Estimates for ideal, clean interfaces

surrogate r2SCAN+rVV10 gives a Pm-3m CoAl (110)/Pnma CaSnO3 (100) junction (remark: this method failed a lab check: work of separation) a work of separation W_sep of 2.44 J/m².

surrogate r2SCAN+rVV10 predicts that a P4/nmm BiOF (001)/P-3m1 CaMg2As2 (0001) junction has a work of separation W_sep of 0.94 J/m².

surrogate r2SCAN+rVV10 predicts that a F-43m BeTe (100)/F-43m HfPdSn (100) junction has a work of separation W_sep of 1.52 J/m².

surrogate r2SCAN+rVV10 predicts that a Cmcm Hf3AlN (010)/Fm-3m YH2 (111) junction has a work of separation W_sep of 2.27 J/m².

surrogate r2SCAN+rVV10 gives a P6_3/mmc Ti2AlN (0001)/R-3c LaAlO3 (10-14) junction (remark: this method failed a lab check: work of separation) a work of separation W_sep of 2.25 J/m².

surrogate r2SCAN+rVV10 predicts that an I4/mmm TaNi2 (112)/P2_12_12 Pd7Se4 (010) junction has a work of separation W_sep of 4.18 J/m².

surrogate r2SCAN+rVV10 gives Ni (001) in contact with CaO (110) (remark: this method failed a lab check: a work of adhesion's change between two substrates) a work of separation W_sep of 1.9 J/m².

surrogate r2SCAN+rVV10 gives a F-43m BN (110)/P6_3/mmc Sc2O2S (0001) junction a work of separation W_sep of 0.8 J/m².